Surrogate-model predictions

{"compound": "Pm-3m Ti3InN(110)/P63/mmc manganese antimonide (10-10)", "method": "ML-r2SCAN+rVV10", "work of separation [J/m²]": 3.11}
{"compound": "R-3c nickel carbide (10-14)/Fd-3m ZrMo2(111)", "method": "ML-r2SCAN+rVV10", "work of separation [J/m²]": 5}
{"compound": "Im-3m tungsten(111)/Fd-3m LaRu2(100)", "method": "ML-r2SCAN+rVV10", "work of separation [J/m²]": 4.86}
{"compound": "I4/mmm NbGa3(001) on Fd-3m LaPt2(110)", "method": "ML-r2SCAN+rVV10", "work of separation [J/m²]": 2.77}
{"compound": "Pmmn CuTe(001) on Pnma ZrPtGe(001)", "method": "ML-r2SCAN+rVV10", "work of separation [J/m²]": 1.45}
{"compound": "Fd-3m YRh2(111) on R-3 CaSnO3(01-12)", "method": "ML-r2SCAN+rVV10", "remark": "this method failed a lab check: work of separation", "work of separation [J/m²]": 2.07}
{"compound": "Fm-3m TiC(100) on Fm-3m Cu(110)", "method": "ML-r2SCAN+rVV10", "work of separation [J/m²]": 2.22}
{"compound": "P-421c tetrapalladium sulfide (001)/I4/mmm Y2BiO2(101)", "method": "ML-r2SCAN+rVV10", "work of separation [J/m²]": 2.22}